Surrogate-model predictions

{"formula": "monoclinic ZrO2", "case": "Nb(Zr)–Fe(Zr) complex", "xc": "surrogate HSE06", "binding energy (positive if they attract) (Fe_Zr(-2) + Nb_Zr(-1) → Fe_Zr–Nb_Zr(-3)) [eV]": -0.29}
{"formula": "monoclinic HfO2", "sg": "P21/c", "case": "Se on O's site next to Sr on Hf's site", "xc": "estimated HSE06", "binding energy (positive if they attract) (Se_O(+4) + Sr_Hf(0) → Se_O–Sr_Hf(+4)) [eV]": 3.29}
{"formula": "4H-SiC", "sg": "P63mc", "case": "O on C's site next to Sn on Si's site", "xc": "ML-predicted HSE06", "binding energy (positive if they attract) (O_C(+1) + Sn_Si(0) → O_C–Sn_Si(+1)) [eV]": 0.76}
{"formula": "zinc-blende GaAs", "sg": "F-43m, #216", "case": "W(Ga)–Sn(Ga) complex", "xc": "ML-HSE06", "remark": "shallow levels aren't counted", "transition level above valence band (+2/+1) [eV]": 0.79}
{"formula": "rhombohedral AlLaO3", "sg": "R-3c, #167", "case": "Sn(La)–Mg(Al) complex", "xc": "surrogate HSE06", "binding energy (positive if they attract) (between neutral defects) [eV]": 4.23}
{"formula": "wurtzite ZnO", "case": "vanadium interstitial adjacent to a F dopant on an O site", "xc": "ML-predicted HSE06", "binding energy (positive if they attract) (Fermi level at the conduction band's bottom) [eV]": -0.35}
{"formula": "wurtzite AlN", "sg": "P63mc", "case": "Zr on Al's site next to interstitial C", "xc": "ML-HSE06", "binding energy (positive if they attract) (Zr_Al(+1) + C_i(+4) → Zr_Al–C_i(+5)) [eV]": -1.99}
{"formula": "h-BN", "case": "F(i)–Ta(B) complex", "xc": "estimated HSE06", "binding energy (positive if they attract) (between neutral defects) [eV]": 4.67}
{"formula": "beta-Ga2O3", "sg": "C2/m, #12", "case": "P(O)–C(Ga) complex", "xc": "surrogate HSE06", "remark": "shallow levels aren't counted", "transition level above valence band (+2/0) [eV]": 2.31}
{"formula": "α-Al2O3", "case": "Ga(Al)–B(Al) complex", "xc": "ML-predicted HSE06", "binding energy (positive if they attract) (B_Al(-2) + Ga_Al(-2) → B_Al–Ga_Al(-4)) [eV]": -0.06}
{"formula": "2H-WS2", "case": "Ni(i)–B(W) complex", "xc": "surrogate HSE06", "remark": "shallow levels aren't counted", "transition level above valence band (-1/-2) [eV]": 1.03}
{"formula": "wurtzite GaN", "sg": "P6_3mc, #186", "case": "S(N)–Mn(Ga) complex", "xc": "estimated HSE06", "remark": "shallow levels aren't counted", "transition level above valence band (+1/0) [eV]": 1.22}